Surrogate-model predictions

{"formula": "LaZn (110) [Pm-3m] on Cs2HgO2 (001) [I4/mmm]", "xc": "ML-r²SCAN+rVV10", "remark": "this method failed a lab check: work of separation", "W_sep [J m-2]": 1.23}
{"formula": "Immm Nb3B4(001) on P21/m Ta2Se3(10-1)", "xc": "ML-r²SCAN+rVV10", "W_sep [J m-2]": 2.05}
{"formula": "Pm-3m LaPb3(100) on Cmc21 Rb2Se3(010)", "xc": "ML-r²SCAN+rVV10", "remark": "this method failed a lab check: work of separation", "W_sep [J m-2]": 0.99}
{"formula": "Pt3Si (11-1) [C2/m] on Re (0001) [P63/mmc]", "xc": "ML-r²SCAN+rVV10", "W_sep [J m-2]": 4.71}